Machine-learning estimates, not calculations

Formula, Space group, Case, Theory, Result
α-quartz SiO2, -, Ga_Si-Sr_Si pair, surrogate HSE06, charge-conserving binding energy for Ga_Si(-1) + Sr_Si(0) → Ga_Si–Sr_Si(-1) 1.08 eV
monoclinic HfO2, -, Lu_Hf substitution next to a Ni atom at an interstitial site, ML-HSE06, binding energy (positive if they attract) (Lu_Hf(-1) + Ni_i(+3) → Lu_Hf–Ni_i(+2)) 0.94 eV
alpha-Al2O3, R-3c, complex of the Fe_i defect and the Cu interstitial at nearest-neighbour separation, ML-HSE06, binding energy for E_F pinned at the valence band's top -2.28 eV
4H-CSi, P63mc, interstitial Si complexed with a vanadium interstitial defect, estimated DFT-HSE06, binding energy of the complex (isolated defects minus complex) for EF at the CBM 2.63 eV
h-BN, -, Sb on B's site next to interstitial Be, ML-HSE06, complex binding energy for total charge 0 2.42 eV
HfZrO4, Pc, "Sc on Hf's site next to interstitial Li, an ordered alloy", ML-estimated HSE06, binding energy of the pair in charge state +1 0.24 eV
HfSiO4, I41/amd, Y substituting for Hf next to a V_Hf vacancy, surrogate HSE06, pair binding energy for a Fermi level at the conduction band's bottom -1.12 eV
CaF2, Fm-3m, As on F's site next to interstitial K, ML-estimated HSE06, "energy lowering upon pairing, As_F(+3) + K_i(+1) → As_F–K_i(+4) -0.69 eV"
cubic Sc2O3, Ia-3, single Na atom replacing Sc with substitutional Ti on the Sc site as its nearest neighbour, ML-HSE06, neutral complex dissociation energy 3.43 eV
hexagonal GeO2, -, P_Ge substitution beside copper on the germanium site, estimated HSE06, energy gain upon Cu_Ge(-1) + P_Ge(+1) → Cu_Ge–P_Ge(0) 1.32 eV
bixbyite In2O3, -, Br on O's site next to Fe on In's site, estimated HSE06, neutral binding energy 1.07 eV
wurtzite AlN, P63mc, Sc on Al's site next to Sr on Al's site, surrogate HSE06, binding energy (positive if they attract) (Fermi level at the conduction band's bottom) 0 eV
baddeleyite (ZrO2), -, single Mg atom replacing Zr and Re occupying one Zr site on neighbouring sites, surrogate HSE06, neutral-state association energy 4.76 eV
wurtzite GaN, -, interstitial Cu beside Mn on the Ga site, estimated HSE06, complex binding energy with E_F at mid-gap 1.06 eV
cubic diamond (C), -, complex of As at a C site and a Be_i interstitial, ML-HSE06, fixed-charge binding energy for As_C(0) + Be_i(0) → As_C–Be_i(0) 0.92 eV
tungstenite (WS2), P63/mmc, Re on W's site next to Ta on W's site, ML-HSE06, binding energy when E_F lies at the conduction band's bottom -0.06 eV
zinc-blende GaP, -, Sc on Ga's site next to Zn on Ga's site, surrogate HSE06, binding energy when E_F lies at the conduction band's bottom 0.02 eV
diamond-cubic Ge, Fd-3m, Sb occupying one Ge site directly beside the Cr_Ge substitutional defect, estimated HSE06, neutral complex dissociation energy 0.2 eV
c-Si, -, "nearest-neighbor pair of a Ni atom at an interstitial site and an extra, interstitial Ni atom", ML-estimated HSE06, binding energy of the neutral pair 0.12 eV
β-Ga2O3, -, N_O-O_i pair, ML-HSE06, pair binding energy (N_O(+2) + O_i(+1) → N_O–O_i(+3)) 1.64 eV